Rough figures, taken from calculations and perturbed at random

monoclinic HfO2 [P21/c], Nb on Hf's site next to S on O's site by approximate HSE06 (remark: a level of Nb_Hf–S_O may be missing) -> binding energy Eb (Nb_Hf′ + S_O^{×} ⇌ (Nb_Hf–S_O)′, positive = bound) 0.66 eV